Estimated by a model fitted to DFT

A Nb_La substitution next to Sr at a La site in A-type La2O3 was studied in surrogate HSE06, where its binding energy (Fermi level at mid-gap) equals 0.45 eV.
Be at an interstitial site paired with the Sn-on-C substitution at nearest-neighbour distance in cubic diamond (C) was studied in surrogate HSE06, where its energy gain upon Sn_C(0) + Be_i(0) → Sn_C–Be_i(0) equals 0.38 eV.
Within ML-HSE06, the nearest-neighbour configuration of Cu at an interstitial site and the W_Zr substitutional defect in monoclinic ZrO2 is found to have a binding energy of the pair in charge state -2 of 0.49 eV.
A Fe_Al substitution next to a Zr_Al substitution in α-Al2O3 was studied in ML-estimated HSE06, where its binding energy when E_F lies at mid-gap equals 0.82 eV.